Machine-learning estimates, not calculations

We ran estimated r2SCAN+rVV10 on a cubic LiZn(110)/perovskite SrBiO₃(101̄) stack (remark: this method failed a lab check: work of separation) and found that its work of separation is 3.06 J/m².

When P63/mmc Zr2InN(0001) on R-3m KLaO2(10-14) is calculated with estimated r2SCAN+rVV10 (remark: this method failed a lab check: work of separation), the work of separation is 0.77 J/m².